ML estimates for possibly hypothetical materials

Formula  Symmetry  System  Functional  IP [eV]
Ba$_{2}$HfO$_{4}$  #139  (1 0 3) surface plane, from the bulk band edges  ML-r2SCAN meta-GGA  4.7
Gd$_{3}$InO$_{6}$  #148  (14-50) surface plane, from the bulk band edges  ML-HSE06 hybrid DFT  5.9
ZnMo3F20  P-1  (001) surface, from the bulk band edges  ML-r2SCAN+U  10.4
CaSiN$_{2}$ (calcium silicon nitride)  #64  (0 2 1) surface plane, from the bulk band edges  ML-HSE06 hybrid DFT  4.5
Cu$_{2}$ThSe$_{3}$  #63  (1 1 0) surface plane, from the bulk band edges  ML-HSE06 hybrid DFT  5.6
Zn$_{2}$BiVO$_{6}$  #36  (1 1 0) surface plane, from the bulk band edges  ML-HSE06 hybrid DFT  7.4
NaTaWO6  Imma  (110) surface, from the bulk band edges  ML-r2SCAN+U  7.6
Rb2BeSe2  Ibam  (010) surface, from the bulk band edges  ML-HSE06 hybrid DFT  3.7
K$_{4}$P$_{2}$S$_{6}$·4H$_{2}$O  #14  (0 1 0) surface plane, from the bulk band edges  ML-HSE06 hybrid DFT  5.2
Ge$_{11}$S$_{14}$  #38  (0 1 0) surface plane, from the bulk band edges  ML-HSE06 hybrid DFT  5.6
CoTi4(PO4)6  R-3  (0001) surface, from the bulk band edges  ML-HSE06 hybrid DFT  9.3
ZnGeSbP  #24  (0 1 1) surface plane, from the bulk band edges  ML-HSE06 hybrid DFT  4.5
Ga$_{2}$Sn$_{2}$S$_{5}$  #33  (1 0 0) surface plane, from the bulk band edges  ML-r2SCAN+rVV10  5.7
SrGeTeO$_{6}$  #149  (0001) surface plane, from the bulk band edges  ML-HSE06 hybrid DFT  5.5
Cs$_{20}$Cu$_{2}$SnTePb$_{19}$  #8  (0 0 1) surface plane, from the bulk band edges  ML-HSE06 hybrid DFT  2.3
CaTeO$_{3}$ (calcium tellurite)  #62  (0 0 1) surface plane, from the bulk band edges  ML-r2SCAN+U  5.8